amorphous antimony-tellurium-sulfur (2 at.% Sb, 4 at.% Te and 94 at.% S) by ML-r²SCAN+rVV10 (remark: a learned potential made the glass) => formation energy 0.07 eV/atom
amorphous Sb17In15Nb52S16 by ML-r²SCAN+rVV10 (remark: a learned potential made the glass) => formation energy -0.28 eV/atom
amorphous Y77Nb23 oxynitride with 52% N by ML-r²SCAN+rVV10 (remark: a learned potential made the glass) => formation energy -2.59 eV/atom
amorphous Hf-Mg-Al-O (cation ratio Hf:Mg:Al = 65:26:9) by ML-r²SCAN+rVV10 (remark: a learned potential made the glass) => formation energy -3.53 eV/atom
amorphous Zr48Fe38Li14 oxynitride with 22% N by ML-r²SCAN+rVV10 (remark: a learned potential made the glass) => formation energy -2.57 eV/atom
amorphous niobium-aluminum-carbon (17 at.% Nb, 11 at.% Al and 72 at.% C, density 1.874 g/cm³) by ML-r²SCAN+rVV10 (remark: a learned potential made the glass) => formation energy 0.31 eV/atom
amorphous W59Al24Si17 oxide by ML-r²SCAN+rVV10 (remark: a learned potential made the glass) => formation energy -2.49 eV/atom
amorphous Si-Y-Mg-O (cation ratio Si:Y:Mg = 66:18:16) by ML-r²SCAN+rVV10 (remark: a learned potential made the glass) => formation energy -3.14 eV/atom